Estimates for ideal, clean interfaces

When Ibam Ba2ZnBi2(110) on I4/m Ga2Te5(100) is calculated with ML-r²SCAN+rVV10, the work of separation is 0.8 J/m².
We ran ML-r²SCAN+rVV10 on P63/mmc Ho(10-10) on Pm-3n W(100) and found that its work of separation is 3.9 J/m².
When Co2Al9 (001) deposited on TiSi (001) is calculated with ML-r²SCAN+rVV10, the work of separation is 3.1 J/m².
When TaB2 (10-12) deposited on Cs2HgO2 (001) is calculated with ML-r²SCAN+rVV10 (remark: this method failed a lab check: work of separation), the work of separation is 0.6 J/m².